Estimated by a model fitted to DFT

Q: What does surrogate HSE give for the Si–Sc complex (Si_N–Sc_Al) in aluminium nitride?
A: The binding energy (positive if they attract) (between neutral defects) is 0.23 eV.

Task: estimate the ML-estimated HSE result for the Te–Br complex (Te_O–Br_O) in polar orthorhombic hafnium(IV) oxide in Pca21.
Answer: binding energy (positive if they attract) (Fermi level at the host's own trapped hole's level) -1.57 eV

Q: What does ML-estimated HSE give for the vacancy–Ti complex (Vac_Sn–Ti_Sn) in rutile tin(IV) oxide?
A: The binding energy (positive if they attract) (between neutral defects) is 1.02 eV.

Q: What does estimated HSE give for the H–Cd complex (H_i–Cd_Zr) in hafnium zirconate in Pc (an ordered alloy)?
A: The binding energy (positive if they attract) (Cd_Zr(+1) + H_i(+1) → Cd_Zr–H_i(+2)) is 0.31 eV.

Q: What does ML-HSE give for Ga on Ge's site next to interstitial F in rutile GeO2 in P42/mnm?
A: The binding energy (positive if they attract) (Ga_Ge(-1) + F_i(0) → Ga_Ge–F_i(-1)) is 0.24 eV.

Q: What does ML-HSE give for the Ni–Ge complex (Ni_i–Ge_Zr) in baddeleyite (zirconium(IV) oxide)?
A: The binding energy (positive if they attract) (Ge_Zr(-2) + Ni_i(0) → Ge_Zr–Ni_i(-2)) is 0.76 eV.

Q: What does estimated HSE give for Bi on Si's site next to interstitial H in 3C-SiC in F-43m?
A: The binding energy (positive if they attract) (Fermi level at the valence band's top) is -0.39 eV.

Q: What does ML-estimated HSE give for Ga on Mg's site next to Se on O's site in MgO in Fm-3m?
A: The binding energy (positive if they attract) (between neutral defects) is 0.65 eV.

Task: estimate the ML-HSE result for the N–F complex (N_Se–F_Se) in 2H-tungsten(IV) selenide.
Answer: binding energy (positive if they attract) (F_Se(+1) + N_Se(-1) → F_Se–N_Se(0)) 0.81 eV

Task: estimate the surrogate HSE result for the Ni–Hf complex (Ni_i–Hf_In) in CuAu-type InGaAs2 (an ordered alloy).
Answer: binding energy (positive if they attract) (Hf_In(+1) + Ni_i(0) → Hf_In–Ni_i(+1)) 0.12 eV

Task: estimate the estimated HSE result for Fe on Ti's site next to Mo on Sr's site in tetragonal SrTiO3 in I4/mcm.
Answer: binding energy (positive if they attract) (Fermi level at the host's own trapped hole's level) -0.12 eV

Q: What does estimated HSE give for Pd on Si's site next to Se on Si's site in diamond cubic Si in Fd-3m?
A: The binding energy (positive if they attract) (Fermi level at the valence band's top) is 0.65 eV.

Q: What does estimated HSE give for the C–Br complex (C_Ge–Br_Si) in zinc-blende SiGe (an ordered alloy)?
A: The binding energy (positive if they attract) (Br_Si(+1) + C_Ge(0) → Br_Si–C_Ge(+1)) is 0.74 eV.

Q: What does ML-estimated HSE give for the vacancy–Ta complex (Vac_Ga–Ta_Ga) in monoclinic gallium sesquioxide?
A: The binding energy (positive if they attract) (Ta_Ga(+2) + v_Ga(-3) → Ta_Ga–v_Ga(-1)) is 2.75 eV.

Q: What does ML-estimated HSE give for As on N's site next to Si on N's site in wurtzite GaN in P63mc?
A: The binding energy (positive if they attract) (As_N(0) + Si_N(+1) → As_N–Si_N(+1)) is 0.99 eV.

Task: estimate the ML-estimated HSE result for Pd on C's site next to interstitial Be in C in Fd-3m.
Answer: binding energy (positive if they attract) (Fermi level at the conduction band's bottom) 2.15 eV

Task: estimate the ML-predicted HSE result for the Na–Hf complex (Na_i–Hf_In) in c-diindium trioxide.
Answer: binding energy (positive if they attract) (Hf_In(+1) + Na_i(+1) → Hf_In–Na_i(+2)) -0.32 eV

Q: What does ML-HSE give for the Li–Cu complex (Li_i–Cu_Si) in quartz (silicon(IV) oxide) in P3221?
A: The binding energy (positive if they attract) (Fermi level at the valence band's top) is 0.36 eV.

Q: What does ML-predicted HSE give for the In–Nb complex (In_i–Nb_Ga) in indium gallium zinc oxide in P2/m (an ordered alloy)?
A: The binding energy (positive if they attract) (between neutral defects) is 0 eV.

Q: What does ML-HSE give for the Be–Sr complex (Be_i–Sr_Zr) in zircon-type ZrSiO4?
A: The binding energy (positive if they attract) (Sr_Zr(-1) + Be_i(+2) → Sr_Zr–Be_i(+1)) is 1.33 eV.

Q: What does ML-estimated HSE give for Cl on O's site next to P on O's site in Cu2O in Pn-3m?
A: The binding energy (positive if they attract) (Cl_O(+1) + P_O(0) → Cl_O–P_O(+1)) is 0.2 eV.

Q: What does surrogate HSE give for the Be–Ag complex (Be_Ca–Ag_Ca) in α-calcium difluoride?
A: The binding energy (positive if they attract) (Ag_Ca(-1) + Be_Ca(-2) → Ag_Ca–Be_Ca(-3)) is 0.02 eV.

Task: estimate the ML-estimated HSE result for the Sn–Ca complex (Sn_Al–Ca_Al) in θ-aluminum(III) oxide in C2/m.
Answer: binding energy (positive if they attract) (Ca_Al(+1) + Sn_Al(+1) → Ca_Al–Sn_Al(+2)) -0.2 eV

Task: estimate the ML-predicted HSE result for the Cu–Mn complex (Cu_i–Mn_Ga) in gallium monoarsenide.
Answer: binding energy (positive if they attract) (Fermi level at the conduction band's bottom) 0.64 eV